formula; theory; remark; result
β-Al0.75In0.25GaO3/β-(Al0.25Ga0.75)2O3 heterojunction, pseudomorphic on β-Ga2O3(010); an ML model of a dielectric-dependent hybrid with spin–orbit coupling; this method failed a lab check; ΔEc (β-Al0.5Ga1.5O3 relative to β-Al0.75In0.25GaO3) -0.04 eV
SrSnO3/LaGa0.75In0.25O3 heterojunction, pseudomorphic on LaScO3(001); an ML model of a dielectric-dependent hybrid with spin–orbit coupling; this method failed a lab check; ΔEc (LaGa0.75In0.25O3 relative to SrSnO3) 1.63 eV